Q: What does ML-r²SCAN+rVV10 give for CsRbNaAs (cesium rubidium sodium arsenide) in P-3m1?
A: The hole effective mass mh* is 3 mₑ.

Task: estimate the ML-r²SCAN+rVV10 result for FrRb3Cd2Cl4F4 in I4/mmm.
Answer: hole effective mass mh* 3.2 mₑ

Q: What does ML-r²SCAN+rVV10 give for C19H10BrCl3O in P-1?
A: The hole effective mass mh* is 7 mₑ.

Q: What does ML-r²SCAN+U give for FeRuTeO6 in P-1?
A: The hole effective mass mh* is 7 mₑ.

Task: estimate the ML-r²SCAN+rVV10 result for C5H5FO4Se in P2_12_12_1.
Answer: hole effective mass mh* 6 mₑ

Q: What does ML-r²SCAN+rVV10 give for Sr2Ac2S5 (strontium actinium sulfide) in Cmce?
A: The hole effective mass mh* is 1.0 mₑ.

Task: estimate the ML-DFT-r2SCAN result for CsIn(SeO4)2 in P-3.
Answer: hole effective mass mh* 6 mₑ

Q: What does ML-DFT-r2SCAN give for Ba4CaTi5O15 (barium calcium titanium oxide) in P4/mmm?
A: The hole effective mass mh* is 2.0 mₑ.

Task: estimate the ML-DFT-r2SCAN result for Sm3AgGeS7 in P6_3.
Answer: hole effective mass mh* 1.3 mₑ

Q: What does ML-r²SCAN+rVV10 give for Y2OS2 in Ibam?
A: The hole effective mass mh* is 0.7 mₑ.

Q: What does ML-r²SCAN+rVV10 give for Si7H4O2ClF in P-1?
A: The hole effective mass mh* is 1.4 mₑ.

Task: estimate the ML-DFT-r2SCAN result for LaInS3 (lanthanum indium sulfide) in P-4b2.
Answer: hole effective mass mh* 1.2 mₑ

Q: What does ML-DFT-r2SCAN give for RbLi6RuO6 in Pc?
A: The hole effective mass mh* is 16 mₑ.

Task: estimate the ML-DFT-r2SCAN result for Cu4Si3O8 in R-3m.
Answer: hole effective mass mh* 6 mₑ

Q: What does ML-HSE06 with spin-orbit coupling where it matters, averaged at 300 K, over all directions give for Cd2BeTe3 (cadmium beryllium telluride) in Cmc2_1 (carriers: holes)?
A: The HSE06 mean hole effective mass mh* is 0.5 mₑ.

Task: estimate the ML-DFT-r2SCAN result for KNaYTaO5 in P4/nmm.
Answer: hole effective mass mh* 1.8 mₑ

Q: What does ML-DFT-r2SCAN give for Cd2SiSn2Se7 in C2/c?
A: The hole effective mass mh* is 1.0 mₑ.

Task: estimate the ML-r²SCAN+U result for CaCo(MoO4)2 in P63mc.
Answer: hole effective mass mh* 10 mₑ

Q: What does ML-r²SCAN+rVV10 give for Ba2GdInS5 (barium gadolinium indium sulfide) in Cmc2_1?
A: The hole effective mass mh* is 1.5 mₑ.

Q: What does ML-DFT-r2SCAN give for Y3As2O7Br in P4_2/mnm?
A: The hole effective mass mh* is 1.6 mₑ.

Q: What does ML-r²SCAN+rVV10 give for CaBi2O6 (calcium bismuth oxide) in P4_2/mnm?
A: The hole effective mass mh* is 2.8 mₑ.

Q: What does ML-r²SCAN+rVV10 give for Sr(H2PO4)2·H2O in P-1?
A: The hole effective mass mh* is 14 mₑ.

Q: What does ML-DFT-r2SCAN give for KLiBaZnF6 in F-43m?
A: The hole effective mass mh* is 3.1 mₑ.

Task: estimate the ML-r²SCAN+U result for BiV3O9 in C2/c.
Answer: hole effective mass mh* 3.1 mₑ

Task: estimate the ML-r²SCAN+rVV10 result for Cs2MgBr4 in Pnma.
Answer: hole effective mass mh* 2.6 mₑ

Q: What does ML-r²SCAN+rVV10 give for K2NaYCl6 (potassium sodium yttrium chloride) in P2_1/c?
A: The hole effective mass mh* is 11 mₑ.

Task: estimate the ML-r²SCAN+rVV10 result for AsGa3S6 in P21/m.
Answer: hole effective mass mh* 1.6 mₑ

Task: estimate the ML-r²SCAN+rVV10, averaged at 300 K result for Gd2BeO4 in Pnma.
Answer: ⟨mh*⟩ 2.9 mₑ

Q: What does ML-r²SCAN+rVV10 give for B14H24Cu2O18 in P-1?
A: The hole effective mass mh* is 20 mₑ.

Q: What does ML-r²SCAN+rVV10 give for RbBaP (rubidium barium phosphide) in P-42_1m?
A: The hole effective mass mh* is 1.5 mₑ.

Q: What does ML-r²SCAN+rVV10 give for AlSeBr in Pnnm?
A: The hole effective mass mh* is 1.7 mₑ.

Q: What does ML-r²SCAN+rVV10 give for C2H13NO12Se2U in P-1?
A: The hole effective mass mh* is 14 mₑ.